Surrogate-model predictions

compound, method, remark, work of separation W_sep [J m⁻²]
Fm-3m Au(110) on Pm-3m LaB6(111), ML-predicted r2SCAN+rVV10, -, 1.82
Pm-3m Pd3Sn(100) on Pm-3m NdHg(100), ML-predicted r2SCAN+rVV10, -, 3.95
α-V2C(010)/monoclinic MgV2O6(001) junction, ML-predicted r2SCAN+rVV10, this method failed a lab check: work of separation, 2.51
Cmcm Y3Ge4(001) on C2/m NbTe2(20-1), ML-predicted r2SCAN+rVV10, -, 1.09